Surrogate-model predictions

estimated HSE06 gives a nearest-neighbor pair of a palladium atom occupying a silicon site and an O_Si substitution in diamond cubic Si a binding energy (positive if they attract) (O_Si(0) + Pd_Si(0) → O_Si–Pd_Si(0)) of 1.98 eV.